Estimated by a model fitted to DFT

ML-predicted r2SCAN+rVV10 run on Fd-3m MgCu2(100) on P21/m TiS3(001) (remark: this method failed a lab check: work of separation) finished: W_sep = 1.2 J/m²
ML-predicted r2SCAN+rVV10 run on cubic Pd3Sn(111)/monoclinic Nb2O5(100) stack (remark: this method failed a lab check: work of separation) finished: W_sep = 0.9 J/m²
ML-predicted r2SCAN+rVV10 run on CrB-type NiB(010)/orthorhombic TiGe2(111) stack finished: W_sep = 2.1 J/m²
ML-predicted r2SCAN+rVV10 run on orthorhombic Pt3Ge2(101)/orthorhombic TlF3(101) stack (remark: this method failed a lab check: work of separation) finished: W_sep = 1.8 J/m²
ML-predicted r2SCAN+rVV10 run on tetragonal FeNi(101)/tetragonal CuAl2(110) stack finished: W_sep = 3.8 J/m²
ML-predicted r2SCAN+rVV10 run on tetragonal Y2BiO2(103)/α-Th(100) stack finished: W_sep = 1.6 J/m²
ML-predicted r2SCAN+rVV10 run on monoclinic MoO2(100)/hexagonal NbAu2(10-11) stack finished: W_sep = 2.4 J/m²
ML-predicted r2SCAN+rVV10 run on MoSi2-type TaNi2(112)/cubic CaS(100) stack (remark: this method failed a lab check: work of separation) finished: W_sep = 1.3 J/m²
ML-predicted r2SCAN+rVV10 run on cubic Hg3S2Cl2(100)/cubic CsPbCl3(100) stack finished: W_sep = 0.4 J/m²
ML-predicted r2SCAN+rVV10 run on hexagonal Zr(0001)/rhombohedral RbLuSe2(0001) stack (remark: this method failed a lab check: work of separation) finished: W_sep = 0.4 J/m²
ML-predicted r2SCAN+rVV10 run on P6/mmm VB2(10-11) on Fm-3m NaF(100) (remark: this method failed a lab check: work of separation) finished: W_sep = 0.4 J/m²
ML-predicted r2SCAN+rVV10 run on hexagonal MnSb(10-10)/hexagonal ZnS(10-10) [4H polytype] stack (remark: this method failed a lab check: work of separation) finished: W_sep = 0.5 J/m²
ML-predicted r2SCAN+rVV10 run on tetragonal ZnCN2(110)/cubic ZnSe(110) stack finished: W_sep = 0.4 J/m²
ML-predicted r2SCAN+rVV10 run on R-3m PdCoO2(01-12) on C2/m AlNbO4(001) (remark: this method failed a lab check: work of separation) finished: W_sep = 1.2 J/m²
ML-predicted r2SCAN+rVV10 run on monoclinic MoO2(100)/tetragonal Ta5Si3(101) stack finished: W_sep = 2.9 J/m²
ML-predicted r2SCAN+rVV10 run on delafossite PtCoO2(0001)/tetragonal HfSiS(001) stack finished: W_sep = 3.2 J/m²
ML-predicted r2SCAN+rVV10 run on fcc Pd(111)/Th3P4-type Th3Sb4(110) stack (remark: this method failed a lab check: work of separation) finished: W_sep = 3.2 J/m²
ML-predicted r2SCAN+rVV10 run on CoAl(110) coating on W2C(101) (remark: this method has passed no lab check, and failed one on pairs that react) finished: W_sep = 3.7 J/m²
ML-predicted r2SCAN+rVV10 run on tetragonal Sn(101)/rhombohedral YOF(01-12) stack (remark: this method failed a lab check: work of separation) finished: W_sep = 0.6 J/m²
ML-predicted r2SCAN+rVV10 run on Pbam Y4C5(110) on P4/mmm TiAl(101) finished: W_sep = 2.5 J/m²
ML-predicted r2SCAN+rVV10 run on Fm-3m DyH2(111) on I4/mmm Cs2HgO2(001) (remark: this method failed a lab check: work of separation) finished: W_sep = 0.4 J/m²
ML-predicted r2SCAN+rVV10 run on Fm-3m Pd(111) on P41212 SiO2(001) (remark: this method failed a lab check: work of separation) finished: W_sep = 1.6 J/m²
ML-predicted r2SCAN+rVV10 run on P6/mmm AlB2(10-11) on Pnnm CaCl2(010) (remark: this method failed a lab check: work of separation) finished: W_sep = 0.4 J/m²
ML-predicted r2SCAN+rVV10 run on cubic CrN(100)/cubic ZnFe2O4(100) stack finished: W_sep = 2.1 J/m²
ML-predicted r2SCAN+rVV10 run on orthorhombic ScGe(010)/α-SrTa2O6(001) stack (remark: this method failed a lab check: work of separation) finished: W_sep = 1.3 J/m²
ML-predicted r2SCAN+rVV10 run on Fm-3m Pd(110) on Pm-3m ThTe(110) finished: W_sep = 4.4 J/m²
ML-predicted r2SCAN+rVV10 run on R-3m NaErS2(10-14) on P21/c NdS2(010) finished: W_sep = 0.7 J/m²
ML-predicted r2SCAN+rVV10 run on P63/mmc PtSn(10-11) on Fm-3m InTe(110) finished: W_sep = 1.5 J/m²
ML-predicted r2SCAN+rVV10 run on Pnma Co2Si(001) on P42/nmc ZrO2(001) (remark: this method failed a lab check: work of separation) finished: W_sep = 1.4 J/m²
ML-predicted r2SCAN+rVV10 run on tetragonal Pd4Se(110)/tetragonal Hf5Te4(110) stack finished: W_sep = 2.5 J/m²
ML-predicted r2SCAN+rVV10 run on Pm-3n Mo3Si(100) on P6/mmm AlB2(0001) finished: W_sep = 3.8 J/m²
ML-predicted r2SCAN+rVV10 run on Re(0001) coating on CaMoO4(112) (remark: this method failed a lab check: a work of adhesion's change between two substrates) finished: W_sep = 1 J/m²